Values estimated by a neural network for real and hypothetical materials (not first-principles results).

When the Sc-Zn-Ga-Sn compound ScZnGaSn (Pmmm) is calculated with ML-r2SCAN meta-GGA, the absorption of a small sphere in water (700 to 1350 nm) is 4.05 μm²/μm³.
We ran ML-r2SCAN meta-GGA on the Sc-Mg-In compound Sc3MgIn2 (P-3m1) and found that its absorption of a small sphere in water (700 to 1350 nm) is 4.13 μm²/μm³.
When PdAu2Zn3 (Cmmm) is calculated with ML-r2SCAN meta-GGA, the absorption of a small sphere in water (700 to 1350 nm) is 0.832 μm²/μm³.
We ran ML-r2SCAN meta-GGA on LaTh3Si6Ni8Bi2 (Immm) and found that its absorption of a small sphere in water (700 to 1350 nm) is 6.45 μm²/μm³.
When the Ta-Rh-Pd compound TaRhPd2 (P4/mmm) is calculated with ML-r2SCAN meta-GGA, the absorption of a small sphere in water (700 to 1350 nm) is 1.75 μm²/μm³.
We ran ML-r2SCAN meta-GGA on LaNiMnO (P4/nmm) and found that its absorption of a small sphere in water (700 to 1350 nm) is 6.52 μm²/μm³.
We ran ML-r2SCAN meta-GGA on Mg3Pd4Ga2 (P-3m1) and found that its absorption of a small sphere in water (700 to 1350 nm) is 2.73 μm²/μm³.
We ran ML-r2SCAN meta-GGA on Ti2BAl3 (Cmmm) and found that its absorption of a small sphere in water (700 to 1350 nm) is 5.27 μm²/μm³.
When hafnium molybdenum carbide (HfMoC2) (Amm2) is calculated with ML-r2SCAN meta-GGA, the absorption of a small sphere in water (700 to 1350 nm) is 3.64 μm²/μm³.
We ran ML-r2SCAN meta-GGA on Ti3Al2Si3 (Cmcm) and found that its absorption of a small sphere in water (700 to 1350 nm) is 4.80 μm²/μm³.
We ran ML-r2SCAN meta-GGA on protactinium iridium boride (Pa3Ir7B2) (R-3m) and found that its absorption of a small sphere in water (700 to 1350 nm) is 3.24 μm²/μm³.
We ran ML-r2SCAN meta-GGA on ScSiAl (Pnma) and found that its absorption of a small sphere in water (700 to 1350 nm) is 4.33 μm²/μm³.
When CaIn3Mg2 (Cmmm) is calculated with ML-r2SCAN meta-GGA, the absorption of a small sphere in water (700 to 1350 nm) is 2.31 μm²/μm³.
When the Y-Mg-Sn compound Y3MgSn2 (Cmcm) is calculated with ML-r2SCAN meta-GGA, the absorption of a small sphere in water (700 to 1350 nm) is 5.98 μm²/μm³.
When the Ga-Ag-Sn-Ir compound Ga5Ag17SnIr (R-3m) is calculated with ML-r2SCAN meta-GGA, the absorption of a small sphere in water (700 to 1350 nm) is 2.63 μm²/μm³.
We ran ML-r2SCAN meta-GGA on gallium nickel boride (GaNi2B2) (I4/mmm) and found that its absorption of a small sphere in water (700 to 1350 nm) is 5.94 μm²/μm³.